Estimates for ideal, clean interfaces

Crystal, Theory, Remark, Interface separation energy [J m-2]
SrTl(111)/Zr3AlN(001) stack, ML-estimated r²SCAN+rVV10, -, 1.8
SrCuAs(0001)/Xe(111) stack, ML-estimated r²SCAN+rVV10, -, 0.3
SrRuO3(010)/BaTe(100) stack, ML-estimated r²SCAN+rVV10, this method failed a lab check: work of separation, 1
P63/mmc AlTi4N3(0001) on Pa-3 PtP2(100), ML-estimated r²SCAN+rVV10, this method failed a lab check: work of separation, 4.5